A fitted model's guesses for known or invented materials

Q: What does ML-r2SCAN+U give for monoclinic W2VAlO8 in P2/c, No. 13 (absolute temperature 300 K)?
A: The median free path (heat carriers) is 61 nm.